Estimates, from a fitted model

Columns: ML-estimated heat of formation [eV/atom]; ML-estimated thermal conductivity [W/(cm K)]; ML-estimated melting point [K]
Fe2.99Al0.01O1.08, -0.60, 0.095, 1382
TmAlFeRe2, -0.30, 0.111, 1912
TmTiPt2, -1.04, 0.130, 2042
Cs2Ti3O7, -3.05, 0.0172, 1478
Sc18Te8IrRh3, -1.04, 0.0168, 1676
BaReCl6, -1.62, 0.0091, 788
Ni(AlH4)2, -0.02, 0.098, 634
Cs2Ba2PdBr10, -1.72, 0.0057, 765
Cs2SnBr3Cl3, -1.63, 0.0058, 773
Hf0.8924Zr0.0276As (I4_1md, No. 109), -1.12, 0.063, 2253
Hf3Co (P4/mmm, No. 123), -0.27, 0.0396, 1689
Pr0.95La0.05Cl3O12, -0.68, 0.0165, 521
CdIBr, -0.88, 0.0082, 772
Sb12MoO33, -1.53, 0.075, 1424
K2Te3N2Cl6O18, -0.66, 0.0097, 438
LiYCu, -0.14, 0.244, 814
Ge3Sc5, -0.96, 0.0356, 2257
CsCdI3, -1.18, 0.00335, 709
Ba4O9, -2.15, 0.0200, 1500
CZn2, 0.15, 0.136, 1444
NiSb3, -0.17, 0.213, 947
As11Ba28, -0.86, 0.0130, 1175
Yb2V7Sn, -0.16, 0.0443, 1547
LaCd2 (Imma), -0.37, 0.128, 1202
CaSeO3, -2.12, 0.0217, 1238
Ni2Pb, 0.04, 0.166, 1109
Sr3GdGaSbP3, -1.19, 0.0125, 1674
CeZn6, -0.29, 0.233, 1217
Cl5Sn, -0.96, 0.0122, 285
GaBi2 (P21/c), -0.08, 0.112, 479
YbPd2, -0.84, 0.204, 1665
Gd2I2CO3, -2.46, 0.0236, 1481